Calculated results with some random noise added

When the Sn interstitial in the 0 charge state in silicon is calculated with approximate r2SCAN (remark: In r2SCAN a form with the displaced host atom further from the guest, or the host further rearranged, lies up to 0.1 eV below the lowest compact form), the hopping barrier for long-range diffusion (in all three dimensions) is 0.43 eV.
We ran approximate HSE06 on Ca on Ga's site next to a vacancy of N in wurtzite GaN and found that its transition level above valence band (+1/0) is 0.95 eV.